Values estimated by a neural network for possibly hypothetical materials

Crystal & Method & Remark & Result \\
\hline
Fm-3m NaF(100) on P4/nmm NdOBr(001), fit 2 & ML-r2SCAN+rVV10 with HSE06 band edges & 4f levels left out & ΔE$_{v}$ (NaF relative to NdOBr) -0.78 eV \\
P6/mmm Li$_{3}$N (11$\bar{2}$0) on a R$\bar{3}$m Ba$_{2}$NF (0001) substrate & ML-r2SCAN+rVV10 with HSE06 band edges & - & ΔE$_{v}$ (Li$_{3}$N relative to Ba$_{2}$NF) -0.15 eV \\
F$\bar{4}$3m GaSb (110) on a Pnma SrCaSi (100) substrate & ML-r2SCAN+rVV10 with HSE06 band edges & - & ΔE$_{v}$ (GaSb relative to SrCaSi) 0.14 eV \\
P2$_{1}$3 RuSi (100) on an Immm LiC (101) substrate & ML-r2SCAN+rVV10 with HSE06 band edges & - & ΔE$_{v}$ (RuSi relative to LiC) 3.16 eV \\
R$\bar{3}$m RbLuSe$_{2}$ (10$\bar{1}$4) on a P31c Si$_{3}$N$_{4}$ (10$\bar{1}$0) substrate & ML-r2SCAN+rVV10 with HSE06 band edges & - & ΔE$_{v}$ (RbLuSe$_{2}$ relative to Si$_{3}$N$_{4}$) 1.28 eV \\
Fm$\bar{3}$m Na$_{2}$O (110) on a Fm$\bar{3}$m Mg$_{2}$Sn (111) substrate & ML-r2SCAN+rVV10 with HSE06 band edges & - & ΔE$_{v}$ (Na$_{2}$O relative to Mg$_{2}$Sn) -3.70 eV \\
P4/nmm SnO(001) on R-3m Ba3P2O8(0001) & ML-r2SCAN+rVV10 with HSE06 band edges & - & ΔE$_{v}$ (SnO relative to Ba$_{3}$P$_{2}$O$_{8}$) 1.18 eV \\
P4/nmm NaMgAs (101) on a Fm$\bar{3}$m BaS (100) substrate & ML-r2SCAN+rVV10 with HSE06 band edges & - & ΔE$_{v}$ (NaMgAs relative to BaS) 1.63 eV \\
Fm$\bar{3}$m HfO$_{2}$ (110) on a P$\bar{3}$m1 SrMg$_{2}$As$_{2}$ (0001) substrate & ML-r2SCAN+rVV10 with HSE06 band edges & - & ΔE$_{v}$ (HfO$_{2}$ relative to SrMg$_{2}$As$_{2}$) -3.32 eV \\
C2/c BiVO$_{4}$ (010) on a Fm$\bar{3}$m ZrO$_{2}$ (111) substrate & ML-r2SCAN+rVV10 with HSE06 band edges & - & ΔE$_{v}$ (BiVO$_{4}$ relative to ZrO$_{2}$) 0.23 eV \\
P3121 GaPO4(0001) on R-3c InF3(0001) & ML-r2SCAN+rVV10 with HSE06 band edges & - & ΔE$_{v}$ (GaPO$_{4}$ relative to InF$_{3}$) 2.20 eV \\
Fm$\bar{3}$m CaF$_{2}$ (111) on a F$\bar{4}$3m CdSe (110) substrate & ML-r2SCAN+rVV10 with HSE06 band edges & - & ΔE$_{v}$ (CaF$_{2}$ relative to CdSe) -4.07 eV \\